Approximate values from a learned model for materials that may not exist (not first-principles results).

ML-DFT (r2SCAN) run on YTa2Ga4 in I4/mmm finished: E_form = -0.45 eV per atom
ML-r2SCAN+rVV10 run on C11H10N2O6 in P-1, triclinic finished: E_form = -0.31 eV per atom
ML-DFT (r2SCAN) run on PdNiLaSr in Amm2, orthorhombic finished: E_form = -0.39 eV per atom
ML-DFT (r2SCAN) run on Nb4Ac2C3P3 in C2/c, monoclinic finished: E_form = -0.87 eV per atom